Values estimated by a neural network for real and hypothetical materials (not simulated directly).

With ML-HSE06, we obtain for Ca2TaN3 (C2/c) an ε_∞ of 5.34.
Calculations on KCoGa5 (Cmcm) with ML-PBEsol yield an intrinsic resistivity at 300 K of 35.3 μΩ·cm.
Calculations on tetragonal CoPt(001) on top of monoclinic As2Te3(100) with ML-r²SCAN+rVV10 (remark: this method failed a lab check) yield an ideal work of separation of 2.23 J/m^2.
Calculations on Cu2Al2Se3S (C2) with ML-r2SCAN yield an effective hole mass of 0.98 m_e.
Calculations on Ac3TaCuSi3Ni4 (Imm2) with ML-r2SCAN yield a bulk elastic modulus of 95 GPa.
Calculations on amorphous SiO2/HfO2 with an oxide layer of 75% Eu and 25% C with ML-r2SCAN (remark: a learned potential made the glass; this method failed a lab check; the HfO2 is largely crystalline) yield a ΔV_th of -0.430 V.
With ML-r2SCAN, we obtain for the (11-21) surface of Zn3BeSe4 (P6422) an ionization potential (IP) of 5.96 eV.
With ML-r²SCAN+rVV10, we obtain for the PbI2 monolayer/Ru(10-10) interface an ideal work of separation (unrelaxed) of 1.03 J/m^2.
With ML-r2SCAN, we obtain for Zr2OsPtSb2 (P21/m) an intraband plasma frequency of 2.10 eV.
Calculations on FePd2 (I41/amd) with ML-r2SCAN yield an intrinsic resistivity at 300 K of 5.3 μΩ·cm.
Calculations on Rb6Sc3W7N19 (Pnna) with ML-r2SCAN yield an E_form of -0.86 eV per atom.
With ML-r²SCAN+rVV10, we obtain for hexagonal Zr(10-11) on top of orthorhombic MgB7(001) (remark: this method failed a lab check) an ideal work of separation of 3.74 J/m^2.